Approximate values from a learned model (not calculations)

crystal & space group & case & functional & remark & result \\
\hline
La4PdSi3 & Pmm2 & (201) surface & ML-DFT (r2SCAN) & - & workfunction 2.93 eV \\
Li8TiS6 & P63cm & interstitial Li & ML-hybrid DFT (HSE06) & further charges may be stable & E(+/0) - E_VBM 2.81 eV \\
Nb7Co6 μ phase & - & neutral vacancy on the cobalt sublattice (VCo), Co-rich & ML-DFT (r2SCAN) & - & defect formation enthalpy ΔH_f 2.24 eV \\
Mg15Co & P-6m2 & cobalt vacancy (V_Co) diffusion, path: the easiest & ML-r2SCAN on a learned potential's paths & - & migration barrier E_m 1.44 eV \\
hexagonal Si3N4 (10-10) on a CrSBr (001) substrate & - & - & ML-r2SCAN+rVV10 & this method failed a lab check & work per unit area to separate the interface into two free surfaces 0.33 J/m2 \\
Y4AgSn6Te13 & I-4 & - & ML-hybrid DFT (HSE06) & - & estimated energy gap 0.00 eV \\
Mn2Si2O7 & Cmcm & (110)-oriented surface & ML-r2SCAN+U & - & surface energy per unit area 0.68 J/m2 \\
β-(Al0.25Ga0.75)2O3/β-Al0.5In0.25Ga1.25O3 heterojunction on a (−201) β-Al2O3 substrate & - & - & an ML model of a dielectric-dependent hybrid + SOC & this method failed a lab check & conduction band offset (β-Al0.5In0.25Ga1.25O3 relative to β-Al0.5Ga1.5O3) -0.17 eV \\
Y5As4 & I4/m & (310)-oriented surface & ML-DFT (r2SCAN) & - & workfunction 3.29 eV \\
TlSrMnBr5 & C2/c & - & ML-r2SCAN+U and HSE06 & - & static dielectric constant κ 8.6 \\
SrZn(SiO3)2 & R-3 & (10-14) surface, from the bulk band edges & ML-hybrid DFT (HSE06) & - & VBM depth below vacuum 8.07 eV \\
Zn0.3125Cd0.25Mg0.4375Se/AlAsSb (Sb content 93.75%) heterojunction on a (001) Hg0.25Mg0.75Se substrate & - & - & ML-HSE06 + SOC & this method failed a lab check & valence band offset (Zn0.3125Cd0.25Mg0.4375Se relative to AlAs0.0625Sb0.9375) -1.70 eV \\
C4H6CdO2S4 & C2/c & (110)-oriented surface, from the bulk band edges & ML-hybrid DFT (HSE06) & - & VBM depth below vacuum 6.28 eV \\
MgIn2SnAs4 & I-42m & vacancy on the tin sublattice (VSn), in the growth that favours it most & ML-r2SCAN+rVV10 with HSE06 band edges & further charges may be stable & formation energy (E_F = E_g/2) 2.28 eV \\
Y12Pd5Al & Immm & - & ML-DFT (r2SCAN) & - & estimated energy gap 0.00 eV \\
Zr6MgN & R32 & N_Mg–Mg_N double antisite, charge: 0 & ML-DFT (r2SCAN) & - & ΔE for site exchange of a nearby atom pair 3.47 eV \\
CaMgPd4 & F-43m & - & ML-DFT (r2SCAN) & - & elastic shear modulus 36.4 GPa \\
CsSiB3O7 & Pna2_1 & - & ML-DFT (r2SCAN) & - & E_f -2.69 eV per atom \\
CaAl2Zn3 & P6/mmm & (10-10)-oriented surface & an ML model of the study of adsorption in HSE06+D4 (starting from r2SCAN's structures) & - & HSE06-D4 E_ad of H -0.43 eV \\
Ag2Al2Te3Se & C2 & nitrogen substituting for selenium (NSe), in the growth that favours it most & ML-r2SCAN+rVV10 with HSE06 band edges & further charges may be stable & formation energy (E_F = E_g/2) 2.14 eV \\
Cs2GeO2 & P-3m1 & - & ML-hybrid DFT (HSE06) & - & high-frequency dielectric constant 3.32 \\
HfFeSi3 & Pba2 & - & ML-DFT (r2SCAN) & - & bulk modulus 155 GPa \\
RbAuPbBr6 & P312 & - & ML-hybrid DFT (HSE06) & - & estimated energy gap 1.75 eV \\
LiBiS2 & R-3m & - & ML-DFT (r2SCAN) & without LO-TO splitting & ω_max(Γ) 275 cm-1 \\